Predictions of a model fitted to DFT (not first-principles results):

Formula	Symmetry	Case	Theory	Remark	Defect's formation energy in mid-gap, under the growth that favours it [eV]
O6SiSn2	C2/c	Al incorporated on the Si sublattice	an ML model of the study of a defect (r²SCAN+rVV10, against HSE06's band edges)	further charges may be stable	1.52